Surrogate-model predictions for real and hypothetical materials (not first-principles results):

BaSrP3O8 in C2/m, Sr and P on each other's sites, charge: 0 by ML-r2SCAN+U -> formation energy of a close antisite pair 4.65 eV
Pb3ZrSi2O9 in Cm, monoclinic, Ir dopant on a Zr site, Δμ at the growth limit of lowest defect ΔH_f by ML-r2SCAN with HSE06 band edges (remark: further charges may be stable) -> formation energy for E_F in the middle of the band gap 0.91 eV